Task: estimate the ML-r²SCAN result for BaCO3 (space group Cm).
Answer: vibrational Helmholtz free energy at 1000 K -212 meV per atom

Task: estimate the ML-r²SCAN+U result for CrMnPO6 (space group P42nm).
Answer: vibrational Helmholtz free energy at 1000 K -112 meV per atom

Task: estimate the ML-r²SCAN result for K3BS3 (space group P21/m).
Answer: vibrational Helmholtz free energy at 1000 K -388 meV per atom

Task: estimate the ML-r²SCAN+U result for NiCaAs4O12 (space group C2/c).
Answer: vibrational Helmholtz free energy at 1000 K -189 meV per atom

Task: estimate the ML-r²SCAN result for Al14Zn3O24 (space group Cm).
Answer: vibrational Helmholtz free energy at 1000 K -121 meV per atom

Q: What does ML-r²SCAN give for RbGeON (space group Pca21)?
A: The vibrational Helmholtz free energy at 1000 K is -266 meV per atom.

Q: What does ML-r²SCAN give for CuCrMoO6 (space group P42nm)?
A: The vibrational Helmholtz free energy at 1000 K is -184 meV per atom.

Q: What does ML-r²SCAN give for Ca3N (space group Amm2)?
A: The vibrational Helmholtz free energy at 1000 K is -353 meV per atom.